Estimates, from a fitted model

The ML-estimated atomic volume of Ca2Mg5Si8H2Se24 (#12), for what it's worth, is 25 Å³.

RT ML-estimated Young's modulus of Gd0.63Sm0.37Mn2Ge2: 141 GPa

Room-temperature ML-estimated volume per atom V₀ of K3Al3P4: 24.8 Å³

Recall: the ML-estimated energy gap of HgTaN2 is 1.3 eV.

material=Ag4NCl, property=ML-estimated band gap, value=1.51 electron volts

Recall: the ML-estimated C12 of WCoIr is 235 GPa.

Meanwhile, the ML-estimated formation enthalpy of BeNi2Cl6 is -1.28 eV/atom.

ML-estimated E_g of N0.05C0.95 at 300 K: 0.34 electronvolts